Task: estimate the ML-r²SCAN+rVV10 result for a bilayer of MnTi₂ (remark: this method failed a lab check).
Answer: work of separation 0.399 J/m²

Q: What does ML-r²SCAN+rVV10 give for bilayer TaS2I2 (remark: this method failed a lab check)?
A: The work of separation is 0.227 J/m².

Q: What does ML-r²SCAN+rVV10 give for a bilayer of LiTaCl₆ (remark: this method failed a lab check)?
A: The work of separation is 0.212 J/m².

Task: estimate the ML-r²SCAN+rVV10 result for bilayer FeC2N2Se2 (remark: this method failed a lab check).
Answer: work of separation 0.226 J/m²

Task: estimate the ML-r²SCAN+rVV10 result for bilayer Nb2PdSe6 (remark: this method failed a lab check).
Answer: work of separation 0.355 J/m²

Task: estimate the ML-r²SCAN+rVV10 result for bilayer Nb2Te6I (remark: this method failed a lab check).
Answer: work of separation 0.309 J/m²

Q: What does ML-r²SCAN+rVV10 give for a bilayer of Zn(OH)₂ (remark: this method failed a lab check)?
A: The work of separation is 0.530 J/m².

Q: What does ML-r²SCAN+rVV10 give for a bilayer of B₂S₂O₉ (remark: this method failed a lab check)?
A: The work of separation is 0.239 J/m².

Q: What does ML-r²SCAN+rVV10 give for a bilayer of WSSe (remark: this method failed a lab check)?
A: The work of separation is 0.353 J/m².

Q: What does ML-r²SCAN+rVV10 give for bilayer LaOI (remark: this method failed a lab check)?
A: The work of separation is 0.257 J/m².

Q: What does ML-r²SCAN+rVV10 give for a bilayer of LiNH₃I (remark: this method failed a lab check)?
A: The work of separation is 0.272 J/m².

Task: estimate the ML-r²SCAN+rVV10 result for a bilayer of HgO (remark: this method failed a lab check).
Answer: work of separation 0.451 J/m²

Q: What does ML-r²SCAN+rVV10 give for a bilayer of TaOS₂ (remark: this method failed a lab check)?
A: The work of separation is 0.315 J/m².

Task: estimate the ML-r²SCAN+rVV10 result for a bilayer of ThOCl₂ (remark: this method failed a lab check).
Answer: work of separation 0.337 J/m²

Task: estimate the ML-r²SCAN+rVV10 result for a bilayer of TiNbS₄ (remark: this method failed a lab check).
Answer: work of separation 0.349 J/m²

Q: What does ML-r²SCAN+rVV10 give for a bilayer of NbS₃ (remark: this method failed a lab check)?
A: The work of separation is 0.337 J/m².